Estimates for ideal, clean interfaces

{"formula": "Fm-3m thorium monoselenide (100) on Pm-3m potassium magnesium fluoride (100)", "xc": "surrogate r2SCAN+rVV10", "remark": "this method failed a lab check: work of separation", "work of separation [J/m²]": 0.47}
{"formula": "Fm-3m barium fluoride (110) on F-43m copper(I) iodide (110)", "xc": "surrogate r2SCAN+rVV10", "work of separation [J/m²]": 0.41}
{"formula": "Pm-3m praseodymium hexaboride (111) on Pm-3m ThRh3 (110)", "xc": "surrogate r2SCAN+rVV10", "work of separation [J/m²]": 3.5}
{"formula": "Pm-3m SrHg (111) on Pm-3m ScPt (111)", "xc": "surrogate r2SCAN+rVV10", "work of separation [J/m²]": 2.04}
{"formula": "P63/mmc lanthanum (0001) on Pm-3n niobium-germanium (111)", "xc": "surrogate r2SCAN+rVV10", "work of separation [J/m²]": 2.81}
{"formula": "P21/m hafnium trisulfide (001) on Pm-3m barium stannate (110)", "xc": "surrogate r2SCAN+rVV10", "work of separation [J/m²]": 0.34}
{"formula": "Pnma NiSi(011) on Im-3m Mo(100)", "xc": "surrogate r2SCAN+rVV10", "work of separation [J/m²]": 4.54}
{"formula": "tungsten (110) in contact with hafnium oxide (100) (polar orthorhombic hafnia structure)", "xc": "surrogate r2SCAN+rVV10", "remark": "this method failed a lab check: a work of adhesion's change between two substrates", "work of separation [J/m²]": 2.15}
{"formula": "I-4 trinickel phosphide (101) on I4/mcm Ta2Ni (110)", "xc": "surrogate r2SCAN+rVV10", "work of separation [J/m²]": 4.87}
{"formula": "P63/mmc Re(0001) on P63/mmc Hf(10-11)", "xc": "surrogate r2SCAN+rVV10", "work of separation [J/m²]": 4.99}
{"formula": "P4/mbm Ta3B2 (100) on Fm-3m PmPo (100)", "xc": "surrogate r2SCAN+rVV10", "work of separation [J/m²]": 2.36}
{"formula": "P63/mmc cobalt (0001) on I-42d silica (110)", "xc": "surrogate r2SCAN+rVV10", "remark": "this method failed a lab check: work of separation", "work of separation [J/m²]": 1.77}
{"formula": "P42/mnm chromium dioxide (101) on Pm-3m HfRu (110)", "xc": "surrogate r2SCAN+rVV10", "work of separation [J/m²]": 3.89}
{"formula": "C2/m Nb6C5 (021) on P63/mcm Hf5Al3N (0001)", "xc": "surrogate r2SCAN+rVV10", "work of separation [J/m²]": 3.87}
{"formula": "cadmium (0001) in contact with silica (111) (α-cristobalite structure)", "xc": "surrogate r2SCAN+rVV10", "remark": "this method failed a lab check: a work of adhesion's change between two substrates", "work of separation [J/m²]": 0.38}
{"formula": "Fm-3m aluminum (110) on Pm-3m PaIr3 (100)", "xc": "surrogate r2SCAN+rVV10", "work of separation [J/m²]": 5.38}
{"formula": "Fm-3m potassium iodide (110) on Fm-3m hafnium oxide (110)", "xc": "surrogate r2SCAN+rVV10", "work of separation [J/m²]": 0.52}
{"formula": "R-3m Ba3As2O8 (0001) on R-3c iridium trifluoride (0001)", "xc": "surrogate r2SCAN+rVV10", "work of separation [J/m²]": 1.34}
{"formula": "P6222 tantalum digermanide (0001) on C2/m niobium diarsenide (10-1)", "xc": "surrogate r2SCAN+rVV10", "work of separation [J/m²]": 2.01}
{"formula": "Fm-3m copper (100) on P63/mmc technetium (0001)", "xc": "surrogate r2SCAN+rVV10", "work of separation [J/m²]": 3.92}
{"formula": "R-3m antimony telluride (0001) on P63/m Sr3GaN3 (0001)", "xc": "surrogate r2SCAN+rVV10", "work of separation [J/m²]": 0.58}
{"formula": "Pnma SrNbO3 (010) on P42/mnm ruthenium dioxide (101)", "xc": "surrogate r2SCAN+rVV10", "work of separation [J/m²]": 2.99}
{"formula": "P63/mmc titanium (0001) on Fd-3m PrMg2 (110)", "xc": "surrogate r2SCAN+rVV10", "work of separation [J/m²]": 2.69}
{"formula": "P42/nmc zirconia (100) on Pnna tin tungstate (010)", "xc": "surrogate r2SCAN+rVV10", "work of separation [J/m²]": 1.02}